Machine-learning estimates, not calculations

- Zr (0001)/α-cristobalite-structured SiO2 (001): ML-r2SCAN+rVV10 (remark: this method failed a lab check: a work of adhesion's change between two substrates) W_sep 3.2 J/m2
- cubic HfB12 (110) on a trigonal SrSb2O6 (10-11) substrate: ML-r2SCAN+rVV10 (remark: this method failed a lab check: work of separation) W_sep 2.9 J/m2